Machine-learning estimates, not calculations

We ran ML-HSE06 on a nearest-neighbor pair of Ta on the Hf site and an As atom occupying an O site in m-HfO2 and found that its binding energy (positive if they attract) (As_O(+2) + Ta_Hf(+1) → As_O–Ta_Hf(+3)) is -0.12 eV.
We ran estimated HSE06 on Ta on Al's site next to a vacancy of Al in α-Al2O3 (R-3c) (remark: shallow levels aren't counted) and found that its (-1/-2) level measured from the valence band maximum is 6.01 eV.
When Mo on the Si sublattice and C substituting for Si on neighbouring sites in 4H-SiC is calculated with ML-predicted HSE06 (remark: shallow levels aren't counted), the thermodynamic charge transition level (0/-1) from the valence band is 2.6 eV.